Q: What does ML-r2SCAN with HSE06's shift give for Sn0.83Ge0.17O2 glass (remark: a learned potential made the glass; this method failed a lab check)?
A: The estimated Tauc gap is 2.3 eV.

Task: estimate the ML-r2SCAN with HSE06's shift result for Ga0.66Sn0.34O1.67 glass (remark: a learned potential made the glass; this method failed a lab check).
Answer: estimated Tauc gap 2.7 eV

Task: estimate the ML-r2SCAN with HSE06's shift result for Pb0.58Al0.42O1.21 glass (remark: a learned potential made the glass; this method failed a lab check).
Answer: estimated Tauc gap 3.1 eV

Q: What does ML-r2SCAN with HSE06's shift give for amorphous La71Ti29 oxide (remark: a learned potential made the glass; this method failed a lab check)?
A: The estimated Tauc gap is 4.7 eV.